Values estimated by a neural network for materials that may not exist:

(101)-oriented tetragonal Cr5I4 surface [I4/m] by ML-RPBE -> RPBE adsorption energy of S -0.65 eV
(212)-oriented tetragonal Sc4Au4N3 surface [P4/mmm] by ML-DFT (r2SCAN) -> DFT-r2SCAN adsorption energy of atomic fluorine -2.28 eV